Estimates for ideal, clean interfaces

When HgIn(01-12)/AlN(11-20) is calculated with ML-estimated r2SCAN+rVV10 (remark: this method failed a lab check: work of separation), the work of separation (WoS) is 0.94 J m-2. When Re(0001) on PdCoO2(01−12) (delafossite structure) is calculated with ML-estimated r2SCAN+rVV10 (remark: this method has passed no lab check, and failed one on pairs that react), the interfacial cleavage energy is 2.81 J m-2. When I4/mmm Rb2CaH4(001) on F-43m TiPtSn(100) is calculated with ML-estimated r2SCAN+rVV10, the work of separation (WoS) is 0.83 J m-2. We ran ML-estimated r2SCAN+rVV10 on cubic La(110)/NbP(101) and found that its work of separation (WoS) is 3.2 J m-2. When ZrW2(100)/SrMg2As2(0001) is calculated with ML-estimated r2SCAN+rVV10 (remark: this method failed a lab check: work of separation), the work of separation (WoS) is 2.46 J m-2. When P63/mmc Ta2GaC(0001) on P21/c Pd7Se2(10-1) is calculated with ML-estimated r2SCAN+rVV10, the work of separation (WoS) is 4.66 J m-2. We ran ML-estimated r2SCAN+rVV10 on LaMg2(100)/SrSn(001) and found that its work of separation (WoS) is 1.29 J m-2. We ran ML-estimated r2SCAN+rVV10 on P6/mmm ThNi2(10-11) on I4/m Zr5Te4(110) and found that its work of separation (WoS) is 1.66 J m-2. When InTe(100)/Co2MnAl(110) is calculated with ML-estimated r2SCAN+rVV10, the work of separation (WoS) is 1.61 J m-2. We ran ML-estimated r2SCAN+rVV10 on YIr2(100)/HfB2(0001) and found that its work of separation (WoS) is 5.21 J m-2. When TbHg(111)/TmNiSb(100) is calculated with ML-estimated r2SCAN+rVV10 (remark: this method failed a lab check: work of separation), the work of separation (WoS) is 2.38 J m-2. We ran ML-estimated r2SCAN+rVV10 on La(111) in contact with TaN-terminated tungsten carbide-type TaN(10−11) (remark: this method has passed no lab check, and failed one on pairs that react) and found that its interfacial cleavage energy is 3.2 J m-2. We ran ML-estimated r2SCAN+rVV10 on P21212 Pd7Se4(010) on Pmmn Cu3Al(100) and found that its work of separation (WoS) is 2.53 J m-2. When SrSnO3(010)/ZnSe(110) is calculated with ML-estimated r2SCAN+rVV10, the work of separation (WoS) is 0.97 J m-2. When InTe(100)/KZnF3(110) is calculated with ML-estimated r2SCAN+rVV10 (remark: this method failed a lab check: work of separation), the work of separation (WoS) is 0.38 J m-2. We ran ML-estimated r2SCAN+rVV10 on NbB(010)/Tc(10-11) and found that its work of separation (WoS) is 5.2 J m-2.